Machine-learning estimates, not calculations

Task: estimate the estimated r2SCAN+rVV10 result for P21212 Pd7Se4(110) on P63/mmc Nb2GaC(0001).
Answer: work of separation 4.19 J/m²

Task: estimate the estimated r2SCAN+rVV10 result for hexagonal close-packed osmium(10-10) with a trigonal Zr5Te6(10-11) overlayer.
Answer: work of separation 2.57 J/m²

Task: estimate the estimated r2SCAN+rVV10 result for Fd-3m HfW2(111) on P6/mmm ScB2(0001).
Answer: work of separation 8.34 J/m²

Q: What does estimated r2SCAN+rVV10 give for cubic potassium bromide (100) with a face-centered cubic actinium(100) overlayer (remark: this method failed a lab check: work of separation)?
A: The work of separation is 0.3 J/m².

Task: estimate the estimated r2SCAN+rVV10 result for cubic beryllium selenide (110) with a hexagonal hafnium diboride (11-20) overlayer (remark: this method failed a lab check: work of separation).
Answer: work of separation 1.69 J/m²

Q: What does estimated r2SCAN+rVV10 give for Pm-3m ThRh3(110) on Pm-3m ScPt(110)?
A: The work of separation is 3.92 J/m².

Q: What does estimated r2SCAN+rVV10 give for bct indium(001) with a tetragonal tungsten disilicide (001) overlayer?
A: The work of separation is 1.66 J/m².

Task: estimate the estimated r2SCAN+rVV10 result for P63/mmc NiAs(10-10) on Cmcm CaPtO3(110) (remark: this method failed a lab check: work of separation).
Answer: work of separation 2.21 J/m²